{"compound": "intermetallic Ga5Fe2", "space_group": "C2/c", "method": "ML-r2SCAN", "bulk modulus [GPa]": 86}
{"compound": "Ti3Cu4OsO12", "space_group": "R-3", "system": "Cu and Ti on each other's sites, charge: 0", "method": "ML-r2SCAN", "site-exchange energy for two neighboring atoms [eV]": 0.97}
{"compound": "BiNO4", "space_group": "P21", "system": "(001) surface", "method": "ML-r²SCAN+rVV10", "E_vac − E_VBM [eV]": 8.23}
{"compound": "NaSc2TlTe4", "space_group": "Cc", "method": "ML-r²SCAN+rVV10, quasi-harmonic to first order", "r²SCAN orientation-averaged coefficient of linear thermal expansion at 300 K [×10⁻⁶ K⁻¹]": 17.5}
{"compound": "BiBr6Cl6Cs4Sb", "space_group": "I4_1/amd", "method": "ML-r²SCAN+rVV10", "electron band mass [m_0]": 0.79}
{"compound": "sodium magnesium bismuth arsenide Na2Mg2BiAs", "space_group": "P4mm", "method": "ML-r²SCAN+rVV10", "effective hole mass [m_0]": 0.45}
{"compound": "CaO5Si2", "space_group": "P-1", "system": "La-on-Ca substitution, optimal growth conditions for forming the defect", "method": "ML-r²SCAN with HSE06 band edges", "remark": "further charges may be stable", "formation energy with the Fermi level at midgap [eV]": -0.05}
{"compound": "In7Ge4Te11Se3", "space_group": "Aea2", "system": "Te and Se on each other's sites, charge: 0", "method": "ML-r²SCAN+rVV10", "site-exchange energy for two neighboring atoms [eV]": -0.09}